Estimated by a model fitted to DFT

With ML-predicted HSE06, we obtain for B occupying one Y site in the first coordination shell of interstitial Na in cubic Y2O3 (Ia-3) a binding energy, neutral complex from neutral partners of 1.39 eV.
Calculations on substitutional titanium on the indium site neighboring interstitial vanadium in cubic indium(III) phosphide (No. 216) with estimated HSE06 hybrid DFT yield a binding energy of the complex (Fermi level at the valence band maximum, positive means attraction) of -0.63 eV.
With estimated HSE06, we obtain for a Ca_In substitution next to a Hf atom occupying an In site in crystalline InGaZnO4, with Ga and Zn ordered in rows a reaction energy gain for Ca_In(0) + Hf_In(+1) → Ca_In–Hf_In(+1) of 0.21 eV.
Calculations on the Al-on-Hf substitution with an extra Cu atom between lattice sites as its nearest neighbour in monoclinic HfO2 with ML-HSE06 yield a pair binding energy for a Fermi level at the host's own trapped hole's level of 0.65 eV.